Approximate values from a learned model for real and hypothetical materials.

[ML-r2SCAN+rVV10 with HSE06 band edges] Pt3Sn(111) on top of Pb-ended PbTiO3(100) (tetragonal perovskite type): Ec − EF at the interface = 1.79 eV
[ML-r2SCAN on a learned potential's paths] TiO2 [No. 29], oxygen vacancy hopping, ion charge: -2, path: the easiest: migration energy barrier = 0.88 eV
[ML-r2SCAN with HSE06 band edges] GeS2 [No. 122], Sb(Ge) defect (remark: further charges may be stable): acceptor ionization energy (0/1-) = 1.94 eV
[ML-HSE06] Sr3B2As4 [C2/m], interstitial B (remark: further charges may be stable): donor level (1+/0) above Ev = 0.47 eV
[ML-r2SCAN] SmPt3Pd2 [No. 191]: bulk modulus K = 184 GPa
[ML-r2SCAN] amorphous Si82Y18 oxynitride with 40% N (remark: a learned potential made the glass): dielectric constant κ (static) = 8.4
[ML-r2SCAN] BaAu6 [No. 15], (112) slab: surface energy = 0.77 J m⁻²
[ML-HSE06] LiNbO2 [R3m], Li vacancy (remark: further charges may be stable): acceptor ionization energy (0/1-) = 0.03 eV